## Cs<sub>3</sub>SF in Im-3
ML-HSE06 results
predicted E<sub>gap</sub>: 3.1 eV

## Al2P3O9F3 in R-3m
ML-HSE06 results
predicted E<sub>gap</sub>: 8.0 eV

## Ba<sub>3</sub>CrNb<sub>2</sub>O<sub>9</sub> in Cc
ML-HSE06 results
predicted E<sub>gap</sub>: 1.7 eV

## Rb<sub>4</sub>Pd<sub>3</sub>Br<sub>10</sub> in I4/mmm
ML-HSE06 results
predicted E<sub>gap</sub>: 1.7 eV

## SrYAuSe<sub>2</sub>Te in Cmcm
ML-HSE06 results
predicted E<sub>gap</sub>: 1.6 eV

## Ta<sub>8</sub>NiPd in P4/mmm
ML-HSE06 results
predicted E<sub>gap</sub>: 0.0 eV

## NaAg2WBr8 in I213
ML-HSE06 results
predicted E<sub>gap</sub>: 0.2 eV

## Ca<sub>5</sub>P<sub>28</sub>Pt<sub>7</sub>Rh<sub>14</sub>PbSe<sub>20</sub> in P2<sub>1</sub>/m
ML-HSE06 results
predicted E<sub>gap</sub>: 0.5 eV

## Fr<sub>2</sub>ZnH<sub>3</sub> in C2/c
ML-HSE06 results
predicted E<sub>gap</sub>: 2.0 eV

## K<sub>2</sub>Na<sub>3</sub>Ni<sub>9</sub>Ag<sub>4</sub>O<sub>18</sub> in Cc
ML-DD-RSH-CAM with spin-orbit coupling results
predicted E<sub>gap</sub>: 2.3 eV

## Rb<sub>2</sub>Cu<sub>2</sub>SiPtS<sub>6</sub> in C2/c
ML-HSE06 results
predicted E<sub>gap</sub>: 2.2 eV

## Li<sub>2</sub>VO<sub>3</sub> in C2/m
ML-HSE06 results
predicted E<sub>gap</sub>: 2.8 eV

## Ir2O3F in R-3m
ML-HSE06 results
predicted E<sub>gap</sub>: 0.0 eV

## Ca<sub>2</sub>K<sub>3</sub>TaO<sub>6</sub> in C2/m
ML-HSE06 results
predicted E<sub>gap</sub>: 5.6 eV

## C<sub>16</sub>H<sub>32</sub>N<sub>6</sub>NiO<sub>14</sub> in P-1
ML-HSE06 results
predicted E<sub>gap</sub>: 4.2 eV

## C12H18N2O4 in P21
ML-HSE06 results
predicted E<sub>gap</sub>: 5.7 eV